La4Ta3MoO8 (space group P4/mmm) / ML-r2SCAN / bulk over shear modulus: 2.0
Mn2Sn (space group Immm) / ML-r2SCAN / highest plasma frequency: 3.6 eV
Co2TmMgO5 (space group P4/mmm, no. 123) / ML-r2SCAN / longitudinal sound speed: 6.2 km/s
ZrBa2Te2P4S8 (space group I222, no. 23), at 300 K / ML-r2SCAN+rVV10 / isochoric heat capacity: 1.3 MJ/(m³ K)
AuBa2Sb2 (space group Pccn, no. 56) / ML-r2SCAN+rVV10 / interband ε2 (1 eV): 5.4
Sc2Ga2Bi2S6O3 (space group C2/c) / ML-HSE06 / predicted band gap with spin-orbit coupling: 2.0 eV
SnGe2S4 (space group Pmna, no. 53), (001) face, from the bulk band edges / ML-r2SCAN / electron affinity: 4.4 eV
CaKClBr2 (space group Cmcm, no. 63) / ML-r2SCAN+rVV10 / formation energy with spin-orbit coupling: -2.4 eV/atom
Ga4SiS4 (space group Pa-3, no. 205) / ML-r2SCAN / strongest infrared line's intensity: 986 km/mol
V2MoCr (space group F-43m) / ML-r2SCAN / density: 7.6 g/cm³
Ba2SnS4 (space group Ama2), at 300 K / ML-r2SCAN+rVV10 / isochoric heat capacity: 1.3 MJ/(m³ K)
MnZnSn3PRh3F22 (space group P2/m) / ML-r2SCAN / lead of parallel spins over the best other order: -2 meV per magnetic atom